Surrogate-model predictions

1. diamond-cubic Ge (Fd-3m), Sn on Ge's site next to interstitial Be: ML-predicted HSE binding energy of the complex (Sn_Ge^{×} + Be_i^{×} -> (Sn_Ge-Be_i)^{×}, positive if bound) 0.16 eV
2. alpha-quartz SiO2 (P3221, no. 154), complex formed by a Sn-for-Si substitution and a Si vacancy defect: ML-HSE binding energy of the complex (Sn_Si^{×} + v_Si′′ -> (Sn_Si-v_Si)′′, positive if bound) 1.91 eV
3. θ-Al2O3 (C2/m, no. 12), Lu_i diffusion, q = +3: ML-predicted r²SCAN migration barrier 1.44 eV
4. AlN, complex formed by a Se-for-N substitution and a Cl interstitial: surrogate HSE binding energy of the complex (neutral pair from neutral constituents, positive if bound) 2.89 eV